# Properties predicted by machine learning for possibly hypothetical materials

- La2MgCu4Zn3 (P-4m2): ML-DFT (r2SCAN) modulus of elasticity in shear 14.5 GPa
- FeGeS2 (P-4, #81): ML-r2SCAN+rVV10 modulus of elasticity in shear 21.9 GPa
- FeSeF7 (R-3m, #166): ML-r2SCAN+U modulus of elasticity in shear 18.7 GPa
- Ga3AsS3 (Pmm2, #25): ML-r2SCAN+rVV10 modulus of elasticity in shear 28.5 GPa
- Cu16Cd7PdO32 (Amm2): ML-DFT (r2SCAN) modulus of elasticity in shear 48.3 GPa
- CaAg5In intermetallic (I-4m2, #119): ML-DFT (r2SCAN) modulus of elasticity in shear 22.2 GPa
- Sc3SiO2 (Immm, #71): ML-DFT (r2SCAN) modulus of elasticity in shear 86 GPa
- iron telluride (Fe2Te3) (P-3m1, #164): ML-DFT (r2SCAN) modulus of elasticity in shear 15.1 GPa
- Al3Co3BO2 (P-3m1): ML-r2SCAN+rVV10 modulus of elasticity in shear 76 GPa
- Sn4SbTeSe2 (P2/m, #10): ML-r2SCAN+rVV10 modulus of elasticity in shear 24.8 GPa
- vanadium oxide (V4O9) (Pnma, #62): ML-DFT (r2SCAN) modulus of elasticity in shear 44.5 GPa
- Tb4Co26Cu3Pt7 intermetallic (R3m, #160): ML-DFT (r2SCAN) modulus of elasticity in shear 61 GPa